Within ML-r²SCAN, V_Ru⁰ in Ca2Cr3Ru2O2 in I4/mmm, No. 139 (ruthenium chemical potential at its upper limit) is found to have an unrelaxed E_form of 1.30 eV.
Within ML-r²SCAN, V_Ba⁰ in Ba2Ge in Pnma, No. 62 (barium chemical potential at its upper limit) is found to have an unrelaxed E_form of 2.68 eV.
V_Ge⁰ in La2Ge in R-3m, No. 166 (germanium chemical potential at its upper limit) was studied in ML-r²SCAN, where its unrelaxed E_form equals 3.01 eV.
V_La⁰ in LaCuIn3 in P4/mmm, No. 123 (lanthanum chemical potential at its upper limit) was studied in ML-r²SCAN, where its unrelaxed E_form equals 3.68 eV.
Within ML-r²SCAN, a neutral Co vacancy in Co6Cu5Pd5 in I-42m (Co-rich) is found to have an unrelaxed E_form of 1.37 eV.
Within ML-r²SCAN, V_S⁰ in beryllium monosulfide in F-43m, No. 216 (sulfur chemical potential at its upper limit) is found to have an unrelaxed E_form of 5.5 eV.
V_Mo⁰ in Mo2Ga2C in P63/mmc, No. 194 (molybdenum chemical potential at its upper limit) was studied in ML-r²SCAN, where its unrelaxed E_form equals 2.54 eV.
V_Se⁰ in Te2Se3O10 in I-4m2, No. 119 (selenium chemical potential at its upper limit) was studied in ML-r²SCAN, where its unrelaxed E_form equals 8.7 eV.
V_F⁰ in Rb2CsHoF6 in P21/c, No. 14 (fluorine chemical potential at its upper limit) was studied in ML-r²SCAN, where its unrelaxed E_form equals 6.4 eV.
Within ML-r²SCAN, a neutral Al vacancy in In28Ga3AlO48 in P-1 (Al-rich) is found to have an unrelaxed E_form of 14.8 eV.
Within ML-r²SCAN, V_W⁰ in UW2B6 in Immm, No. 71 (tungsten chemical potential at its upper limit) is found to have an unrelaxed E_form of 2.37 eV.
V_U⁰ in UAgIn in P63/mmc, No. 194 (uranium chemical potential at its upper limit) was studied in ML-r²SCAN, where its unrelaxed E_form equals 1.60 eV.
V_Nb⁰ in Nb4SiSb4 in I4/m, No. 87 (niobium chemical potential at its upper limit) was studied in ML-r²SCAN, where its unrelaxed E_form equals 2.65 eV.
V_Cu⁰ in La3Cu4 in P42/mnm, No. 136 (copper chemical potential at its upper limit) was studied in ML-r²SCAN, where its unrelaxed E_form equals 0.78 eV.
V_Sb⁰ in CSb7 in P-3m1, No. 164 (antimony chemical potential at its upper limit) was studied in ML-r²SCAN, where its unrelaxed E_form equals 1.55 eV.
V_Zn⁰ in ordered Hg0.75Zn0.25S in P-43m, No. 215 (zinc chemical potential at its upper limit) was studied in ML-r²SCAN, where its unrelaxed E_form equals 4.23 eV.
Within ML-r²SCAN, V_N⁰ in DyWN3 in Pna21, No. 33 (nitrogen chemical potential at its upper limit) is found to have an unrelaxed E_form of 2.83 eV.
Within ML-r2SCAN+rVV10, V_Te⁰ in gallium monotelluride in P63/mmc, No. 194 (tellurium chemical potential at its upper limit) is found to have an unrelaxed E_form of 3.27 eV.
V_Pt⁰ in La2PtGe3 in Pmm2, No. 25 (platinum chemical potential at its upper limit) was studied in ML-r²SCAN, where its unrelaxed E_form equals 2.45 eV.
Within ML-r²SCAN, V_Ni⁰ in NiAg3 in Pm-3m, No. 221 (nickel chemical potential at its upper limit) is found to have an unrelaxed E_form of 0.487 eV.
V_Co⁰ in cobalt diarsenide in Pa-3, No. 205 (cobalt chemical potential at its upper limit) was studied in ML-r²SCAN, where its unrelaxed E_form equals 2.01 eV.
V_Zn⁰ in zinc orthoarsenite in P21/c, No. 14 (zinc chemical potential at its upper limit) was studied in ML-r²SCAN, where its unrelaxed E_form equals 6.6 eV.
Within ML-r²SCAN, V_Mg⁰ in Sc6MgSn in P4/mmm, No. 123 (magnesium chemical potential at its upper limit) is found to have an unrelaxed E_form of 1.93 eV.
V_Ca⁰ in tricalcium tellurate in R-3, No. 148 (calcium chemical potential at its upper limit) was studied in ML-r²SCAN, where its unrelaxed E_form equals 10.8 eV.